ML estimates for real and hypothetical materials (not calculations).

[ML-DFT (r2SCAN)] MgPdAu₆ (space group P6̄m2): plasma energy ħω_p = 6.68 eV
[ML-DFT (r2SCAN)] PbZrO₄ (space group P2/c): electron effective mass = 0.59 m0
[ML-DFT (r2SCAN)] ZrPt3 on InP(001): specific interface energy γi = 0.81 J/m²
[ML-r²SCAN+rVV10] Sr₃ZnN₂F₂ (space group Imm2): shear modulus = 39.1 GPa
[ML-r²SCAN with hybrid band edges] monolayer MoS₂ covered by a-Y₀.₇Si₀.₃O₁.₄₁N₀.₁₆ (remark: a learned potential made the glass; this method failed a lab check): electron injection barrier = 3.21 eV
[ML-r²SCAN on a learned potential's paths] rock-salt CdO, vacancy-mediated cadmium self-diffusion, ion charge: 2, path: the easiest: diffusion barrier = 1.13 eV
[ML-r²SCAN and r²SCAN+rVV10] ordered ZnGeSe₁.₂S₁.₈ (space group P2): ion-clamped dielectric constant = 6.21
[ML-DFT (r2SCAN)] Hf₃Y/a-HfO₂ interface (remark: a learned potential made the glass; this method failed a lab check): effective work function of the metal on the dielectric = 3.35 eV
[ML-DFT (r2SCAN)] Pd₃Zn₅ (space group P4/mmm): plasma energy ħω_p = 6.94 eV
[ML-hybrid DFT (HSE06)] Be₂Si₁₁As₈ (space group C2/m), arsenic-site vacancy (remark: further charges may be stable): (0/+1) level relative to the valence band maximum = 0.33 eV
[ML-DFT (r2SCAN)] Mo2FeB2 (space group P4/mbm): plasma energy ħω_p = 3.54 eV
[ML-GW (G0W0 from r²SCAN)] TiVO4 (space group P1): predicted bandgap = 1.05 eV